Neural-network predictions (not first-principles results):

When Sc$_6$PdSe$_5$ in Pbcm is calculated with ML-HSE06, the predicted bandgap is 0.00 eV.
When Mo$_4$Ni$_2$S$_7$O$_7$ in P6$_3$/m is calculated with ML-HSE06, the predicted bandgap is 1.38 eV.
We ran ML-HSE06 on FeBaKTeO$_6$ in F-43m and found that its predicted bandgap is 2.66 eV.
We ran ML-HSE06 on Rb$_3$K$_2$AsO$_4$F$_2$ in C2/c and found that its predicted bandgap is 5.02 eV.
When C$_{12}$Li$_{10}$O$_4$S$_2$ in P-1 is calculated with ML-HSE06, the predicted bandgap is 1.69 eV.
We ran ML-HSE06 on C$_{12}$H$_{16}$MnO$_7$V in P-1 and found that its predicted bandgap is 3.78 eV.
We ran ML-HSE06 on YTe2 in Pma2 and found that its predicted bandgap is 0.00 eV.
We ran an ML model of an optimally tuned hybrid with spin-orbit coupling on Rb3Al3Si2Hg7Se17 in P-1 and found that its predicted bandgap is 2.46 eV.
We ran ML-HSE06 on Na3CeTeOsO9 in I-4 and found that its predicted bandgap is 1.75 eV.
We ran ML-DD-r2SCANH with spin-orbit coupling on SrV19Pb3O36 in C2 and found that its predicted bandgap is 1.31 eV.
We ran ML-HSE06 on B$_{12}$O$_{15}$As$_2$ in R32 and found that its predicted bandgap is 5.03 eV.
We ran ML-HSE06 on Cu$_2$NiMo$_2$Si in C2/m and found that its predicted bandgap is 0.00 eV.
When Ti$_2$Bi$_2$TlAgO$_8$ in P3 is calculated with ML-HSE06, the predicted bandgap is 3.01 eV.
When Ir$_2$Al$_6$Ti$_4$O$_{21}$ in Pc is calculated with ML-HSE06, the predicted bandgap is 1.78 eV.
We ran ML-HSE06 on Al$_3$MoVSi in C2 and found that its predicted bandgap is 0.00 eV.
We ran ML-HSE06 on C2H10GaN in P21/c and found that its predicted bandgap is 6.54 eV.
We ran ML-QSGW on SnBa$_3$O in Pm-3m and found that its predicted bandgap is 0.21 eV.
When Hg$_4$Te$_3$Se in I-42m is calculated with ML-HSE06, the predicted bandgap is 0.00 eV.
When CdZn$_3$S$_4$ in P3m1 is calculated with ML-HSE06, the predicted bandgap is 2.74 eV.
We ran ML-HSE06 on Ag$_5$Ga$_3$B$_2$S$_{10}$ in Cc and found that its predicted bandgap is 2.50 eV.
When ZnPo$_2$Pb$_3$I$_3$Cl in P2$_1$ is calculated with ML-HSE06, the predicted bandgap is 1.76 eV.
We ran ML-HSE06 on Zn$_4$Pb$_2$Ba$_4$B$_{14}$O$_{31}$ in P1 and found that its predicted bandgap is 5.21 eV.
We ran ML-GW (G0W0 from HSE06) on Y$_2$CTe in R-3m and found that its predicted bandgap is 0.30 eV.
We ran ML-HSE06 on CeBaCl$_6$ in C2/m and found that its predicted bandgap is 2.92 eV.
We ran ML-HSE06 on CuSbS in Cmcm and found that its predicted bandgap is 0.00 eV.
When LuRb$_3$P$_2$ in Ibam is calculated with ML-HSE06, the predicted bandgap is 1.52 eV.
We ran ML-DD-r2SCANH on CaLi$_4$O$_3$ in R-3m and found that its predicted bandgap is 8.22 eV.
We ran ML-HSE06 on C$_{13}$H$_{16}$FN$_5$O$_2$S$_2$ in P-1 and found that its predicted bandgap is 3.87 eV.
We ran ML-HSE06 on SrKAs in Pnma and found that its predicted bandgap is 1.90 eV.
When Cr$_2$FeSrO$_8$ in P4$_2$/mnm is calculated with ML-HSE06, the predicted bandgap is 1.32 eV.
When AlCdSbS in I2$_1$2$_1$2$_1$ is calculated with ML-HSE06, the predicted bandgap is 1.17 eV.
We ran ML-HSE06+D3 on BiAsSe$_3$ in P2$_1$/c and found that its predicted bandgap is 1.43 eV.